Output of a DFT surrogate:

With ML-r2SCAN+rVV10, we obtain for Cu$_2$Tl$_2$Te$_3$S$_7$ in Ama2 a formation enthalpy of -0.19 eV per atom.
With ML-r2SCAN meta-GGA, we obtain for Al$_3$Pt$_2$Rh$_5$ in C2/m a formation enthalpy of -0.71 eV per atom.
With ML-r2SCAN+rVV10, we obtain for Sn3GeO4 in Cmcm a formation enthalpy of -1.34 eV per atom.
Calculations on Al$_2$AuAgTe$_4$ in I$\bar{4}$2m with ML-r2SCAN+rVV10 yield a formation enthalpy of -0.31 eV per atom.